Within ML-r2SCAN, ordered Mg0.5Zn0.5Te [#33] (at 300 kelvin) is found to have a lattice thermal conductivity without isotope scattering of 9 W/mK. Within ML-r2SCAN+rVV10, NiPdSr2 [#160] is found to have a modulus of rigidity (G) of 12 GPa. Within ML-r2SCAN+rVV10, the cubic CdSe(111)A/cubic SrZrO3(100) interface (remark: this method failed a lab check) is found to have a work of interfacial separation of 0.9 J/m². Cs2Au9Pt4Rh2Ni30 [P-31m] was studied in ML-r2SCAN, where its incompressibility equals 77 GPa. InOsSc2(331) surface [#225] was studied in ML-r2SCAN, where its electron work function equals 3.8 eV. CoRh2Zr3 [#65] was studied in ML-r2SCAN, where its modulus of rigidity (G) equals 43 GPa. The (100) surface of Si2S3 [C2/c] was studied in ML-r2SCAN, where its VBM depth below vacuum equals 6.3 eV. Rb4La3GaO8 [R-3m] was studied in ML-r2SCAN, where its estimated energy gap equals 2.7 eV.